Estimated by a model fitted to DFT

{"compound": "β′-NbRu(111)/monoclinic Ni3Sn4(20-1) stack", "method": "surrogate r2SCAN+rVV10", "work of separation [J/m²]": 3.59}
{"compound": "orthorhombic SrH2(001)/orthorhombic CuSbS2(001) stack", "method": "surrogate r2SCAN+rVV10", "work of separation [J/m²]": 1.28}
{"compound": "tetragonal Rb2CaH4(001)/cubic ZnSe2(100) stack", "method": "surrogate r2SCAN+rVV10", "work of separation [J/m²]": 0.29}
{"compound": "cubic YB6(110)/cubic RbF(100) stack", "method": "surrogate r2SCAN+rVV10", "remark": "this method failed a lab check: work of separation", "work of separation [J/m²]": 1}
{"compound": "Fm-3m Co(110) on R-3m PdCoO2(0001)", "method": "surrogate r2SCAN+rVV10", "work of separation [J/m²]": 4.64}
{"compound": "bcc K(110)/pyrochlore Ca2Ta2O7(110) stack", "method": "surrogate r2SCAN+rVV10", "remark": "this method failed a lab check: work of separation", "work of separation [J/m²]": 0.67}
{"compound": "P4/mbm YB4(100) on P21/m Pt6Si5(001)", "method": "surrogate r2SCAN+rVV10", "work of separation [J/m²]": 2.99}
{"compound": "orthorhombic Ir2Si(100)/rhombohedral LaCuO2(01-12) stack", "method": "surrogate r2SCAN+rVV10", "remark": "this method failed a lab check: work of separation", "work of separation [J/m²]": 1.79}
{"compound": "orthorhombic InI(010)/rhombohedral Ga2O3(10-11) stack", "method": "surrogate r2SCAN+rVV10", "work of separation [J/m²]": 0.72}
{"compound": "P43212 ZnP2(001) on I4/mmm CaO2(001)", "method": "surrogate r2SCAN+rVV10", "work of separation [J/m²]": 0.56}
{"compound": "cubic Mo3Ga(100)/413 MAX phase AlTi4N3(0001) stack", "method": "surrogate r2SCAN+rVV10", "work of separation [J/m²]": 5.03}
{"compound": "Pm-3n V3Sb(100) on R-3c Ga2O3(10-11)", "method": "surrogate r2SCAN+rVV10", "remark": "this method failed a lab check: work of separation", "work of separation [J/m²]": 3.04}
{"compound": "Ag(001) on V2O5(001)", "method": "surrogate r2SCAN+rVV10", "remark": "this method failed a lab check: a work of adhesion's change between two substrates", "work of separation [J/m²]": 0.85}
{"compound": "hexagonal Nb3Se4(10-10)/B2 HoRh(100) stack", "method": "surrogate r2SCAN+rVV10", "work of separation [J/m²]": 2.44}
{"compound": "Ca(111) on YAlO3(010)", "method": "surrogate r2SCAN+rVV10", "remark": "this method failed a lab check: a work of adhesion's change between two substrates", "work of separation [J/m²]": 2.72}
{"compound": "orthorhombic HfSi2(010)/orthorhombic SrCO3(101) stack", "method": "surrogate r2SCAN+rVV10", "remark": "this method failed a lab check: work of separation", "work of separation [J/m²]": 0.82}
{"compound": "hexagonal Nd(0001)/L10 MnPt(101) stack", "method": "surrogate r2SCAN+rVV10", "work of separation [J/m²]": 2.81}
{"compound": "hexagonal Sc5Si3(10-10)/orthorhombic Pd2B(101) stack", "method": "surrogate r2SCAN+rVV10", "work of separation [J/m²]": 3.6}
{"compound": "tetragonal GeO2(100)/cubic ZnSe(100) stack", "method": "surrogate r2SCAN+rVV10", "work of separation [J/m²]": 0.4}
{"compound": "NiAs-type RhTe(10-10)/orthorhombic PtGe(101) stack", "method": "surrogate r2SCAN+rVV10", "work of separation [J/m²]": 1.45}
{"compound": "cubic TiNiSn(100)/kesterite Cu2ZnGeTe4(001) stack", "method": "surrogate r2SCAN+rVV10", "work of separation [J/m²]": 2.54}
{"compound": "C2/m TaSb2(20-1) on Fm-3m LaMg3(110)", "method": "surrogate r2SCAN+rVV10", "work of separation [J/m²]": 1.9}
{"compound": "tetragonal SnO2(110)/orthorhombic KO(010) stack", "method": "surrogate r2SCAN+rVV10", "work of separation [J/m²]": 0.84}
{"compound": "CuZn(110) on diamond-structured C(111)", "method": "surrogate r2SCAN+rVV10", "remark": "this method failed its lab check", "work of separation [J/m²]": 1.35}